Predictions of a model fitted to DFT for real and hypothetical materials (not first-principles results).

When C8H5NO6 (C2/c) is calculated with ML-r2SCAN+rVV10, the CBM effective mass is 5.1 m_e. We ran ML-r2SCAN+rVV10 on Cs2 Np2 Pb1 Se6 (C2/m) and found that its CBM effective mass is 10.1 m_e. When O4 Pt1 Y2 (Cmce) is calculated with ML-DFT (r2SCAN), the CBM effective mass is 0.66 m_e. We ran ML-DFT (r2SCAN) on ScHfNbO6 (P42nm) and found that its CBM effective mass is 2.40 m_e. When HBa2IO6 (R-3) is calculated with ML-DFT (r2SCAN), the CBM effective mass is 0.62 m_e. We ran ML-r2SCAN+rVV10 on H4C8N3O5F7 (Cm) and found that its CBM effective mass is 7.3 m_e. We ran ML-DFT (r2SCAN) on B1 Ba3 Br3 O3 (P-1) and found that its CBM effective mass is 0.49 m_e. We ran ML-r2SCAN+rVV10 on C10H9Cl2NO3 (P-1) and found that its CBM effective mass is 7.4 m_e. We ran ML-DFT (r2SCAN) on Al5 B1 N16 Pa6 (P2_1/m) and found that its CBM effective mass is 4.3 m_e. We ran ML-r2SCAN+rVV10 on (NH4)2SrFe(CN)6 (P2_1/c) and found that its CBM effective mass is 6.8 m_e. When Al1 Ba3 Cl1 Se4 (Pnma) is calculated with ML-r2SCAN+rVV10, the CBM effective mass is 0.81 m_e. When AgPb2PaSe5 (Cc) is calculated with ML-r2SCAN+rVV10, the CBM effective mass is 11.2 m_e. When Cu1 Fe1 Lu2 O5 (P-6m2) is calculated with ML-r2SCAN+U, the CBM effective mass is 9.7 m_e. When Bi2 Ni1 O6 Tc1 (P2_1/c) is calculated with ML-r2SCAN, without spin-orbit coupling, over all directions, the CBM effective mass is 1.85 m_e. When B2 Ba1 O6 Si1 (R-3c) is calculated with ML-DFT (r2SCAN), the CBM effective mass is 0.81 m_e. When InHP2O7 (P21/c) is calculated with ML-DFT (r2SCAN), the CBM effective mass is 0.54 m_e.